Estimated by a model fitted to DFT

Within ML-r²SCAN+rVV10, the fcc Cu(110)/cubic BeS(100) interface (remark: this method failed a lab check: work of separation) is found to have a work of separation of 1.5 J m-2.
the β-WP2(010)/fcc Cu(111) interface was studied in ML-r²SCAN+rVV10, where its work of separation equals 2.2 J m-2.
Within ML-r²SCAN+rVV10, the tetragonal ZnCN2(110)/cubic KMgF3(110) interface is found to have a work of separation of 0.6 J m-2.
R-3m As(0001) on P21/m ZrSe3(001) was studied in ML-r²SCAN+rVV10 (remark: this method failed a lab check: work of separation), where its work of separation equals 0.3 J m-2.
La(001) in contact with WO3(−101) (monoclinic tungsten trioxide structure) was studied in ML-r²SCAN+rVV10 (remark: this method failed a lab check: a work of adhesion's change between two substrates), where its work of separation equals 2.2 J m-2.
Within ML-r²SCAN+rVV10, Fdd2 PdF4(100) on Fm-3m BaO(100) is found to have a work of separation of 2 J m-2.
the orthorhombic Cr3C2(100)/fcc Ag(100) interface was studied in ML-r²SCAN+rVV10, where its work of separation equals 2.7 J m-2.
the rhombohedral LaAlO3(11-20)/cubic GaP(110) interface was studied in ML-r²SCAN+rVV10, where its work of separation equals 1.8 J m-2.
the cubic YSe(100)/hexagonal VB2(10-11) interface was studied in ML-r²SCAN+rVV10, where its work of separation equals 2 J m-2.
Within ML-r²SCAN+rVV10, the orthorhombic YGe3(010)/α-Pt2Si(112) interface is found to have a work of separation of 3 J m-2.
Within ML-r²SCAN+rVV10, I4/mcm Zr2Si(001) on Fm-3m NaI(110) (remark: this method failed a lab check: work of separation) is found to have a work of separation of 0.8 J m-2.
the orthorhombic YSi(010)/cubic Ba3SnO(110) interface was studied in ML-r²SCAN+rVV10, where its work of separation equals 0.7 J m-2.
the rock-salt ThP(100)/C15 ZrW2(100) interface was studied in ML-r²SCAN+rVV10, where its work of separation equals 2.9 J m-2.
CoAl(110) on IrSi(011) (MnP structure) was studied in ML-r²SCAN+rVV10 (remark: this method has passed no lab check, and failed one on pairs that react), where its work of separation equals 3.4 J m-2.
Within ML-r²SCAN+rVV10, the hexagonal Dy(10-10)/tetragonal FePt(001) interface is found to have a work of separation of 3.8 J m-2.
Within ML-r²SCAN+rVV10, the orthorhombic Nb2B3(111)/bcc Na(110) interface is found to have a work of separation of 1.3 J m-2.